Rough figures, taken from calculations and perturbed at random

Crystal  Symmetry  Case  Functional  Remark  Result
wurtzite GaN  P63mc  nearest-neighbor pair of iron at a gallium site and calcium substituting for gallium  approximate HSE06  -  binding energy of the -1 complex 0.35 eV
c-Si  -  complex of a P atom occupying a Si site and a Zn atom occupying a Si site  approximate HSE06  -  Fermi-level-dependent binding energy at the conduction band's bottom 1.1 eV
polar orthorhombic HfO2  -  Mg substituting for Hf immediately neighbouring one Ta atom in place of a host Hf atom  approximate HSE06  the host may rearrange around Mg_Hf–Ta_Hf(+1); the host may rearrange around Mg_Hf(0)  binding energy (positive if they attract) (Mg_Hf(0) + Ta_Hf(+1) → Mg_Hf–Ta_Hf(+1)) 1.11 eV
α-Al2O3  -  Ga_Al-Zn_Al pair  approximate HSE06  -  binding energy (positive if they attract) (between neutral defects) 0.27 eV
m-ZrO2  -  vacancy of Zr next to interstitial H  approximate HSE06  v_Zr can rearrange into a lower defect  binding energy (positive if they attract) (v_Zr(-4) + H_i(+1) → v_Zr–H_i(-3)) 2.54 eV